Surrogate-model predictions

Im-3m Ta(100) on Pm-3m SrHg(100)
functional: ML-r2SCAN+rVV10
W_sep: 2.27 J/m²

I4/mmm Ba2ZrO4(110) covered by Pm-3m YPt3(100)
functional: ML-r2SCAN+rVV10
remark: this method failed a lab check: work of separation
W_sep: 1.4 J/m²

Pnma Ni3B(011) covered by P213 CoSi(110)
functional: ML-r2SCAN+rVV10
W_sep: 4.13 J/m²

I-42d CuInS2(110) covered by I-42d CuAlSe2(110)
functional: ML-r2SCAN+rVV10
W_sep: 1.3 J/m²